Estimates from a network trained on simulations for possibly hypothetical materials (not simulated directly).

At the ML-DFT (r2SCAN) level, CuHf4S8 (F-43m) shows an elastic modulus c$_{12}$ of 46 GPa. At the ML-DFT (r2SCAN) level, BeNb$_2$As$_3$ (P$\bar{4}$m2) shows an elastic modulus c$_{12}$ of 111 GPa. According to ML-DFT (r2SCAN), Au$_3$Ba$_4$N (Pmm2) has an elastic modulus c$_{12}$ of 26 GPa. According to ML-DFT (r2SCAN), VGaZn$_2$O$_6$ (C2/c) has an elastic modulus c$_{12}$ of 106 GPa. At the ML-DFT (r2SCAN) level, Hf$_4$GaZnP$_8$ (F$\bar{4}$3m) shows an elastic modulus c$_{12}$ of 79 GPa. At the ML-DFT (r2SCAN) level, ScMg2In3 (Cmmm) shows an elastic modulus c$_{12}$ of 35 GPa. According to ML-DFT (r2SCAN), Al$_3$Cu$_2$NiMg$_3$ (P$\bar{6}$2m) has an elastic modulus c$_{12}$ of 61 GPa. At the ML-DFT (r2SCAN) level, GaRu$_3$Sc$_2$ (P$\bar{3}$m1) shows an elastic modulus c$_{12}$ of 129 GPa. At the ML-DFT (r2SCAN) level, GaPt$_{11}$Ge$_{24}$ (P2/m) shows an elastic modulus c$_{12}$ of 102 GPa. At the ML-r2SCAN+rVV10 level, Sb4SeS5 (C2/m) shows an elastic modulus c$_{12}$ of 18 GPa. According to ML-r2SCAN+U, K2Mn3Pd3O4F11 (R-3) has an elastic modulus c$_{12}$ of 42 GPa. According to ML-DFT (r2SCAN), Y$_{14}$Zr$_2$Ge$_{16}$IrPt$_7$ (C2/m) has an elastic modulus c$_{12}$ of 78 GPa.